HfScC2 (R-3m, No. 166) by ML-r²SCAN → resistivity times mean free path along worst axis 10 ×10⁻¹⁶ Ω m²
W2BiAgO8 (C2/m, No. 12) by ML-HSE06 → estimated band gap with spin-orbit coupling 3.6 eV
NpFeK2O6 (Fm-3m, No. 225) by ML-r2SCAN+U → vibrational free energy (50 K) 53 meV/atom
SrSe (100) [Fm-3m]/TiN (100) [Fm-3m] interface by ML-r2SCAN+rVV10 → shortest distance across 2.9 Å
TaGaZnO4 (I-4m2, No. 119) by ML-r2SCAN+U → estimated gap slope with log volume 3.7 eV
Cs2SiTeS2 (C2/m) by ML-r2SCAN+rVV10 → electron density of states mass 1.6 m_e
Co6LiNa3F16 (P1, No. 1) by ML-r2SCAN+U shifted to the HSE06 gap → birefringence at 589 nm 0.017
KBr (001)–CuAu (101) interface by ML-r2SCAN+rVV10 → spacing 2.9 Å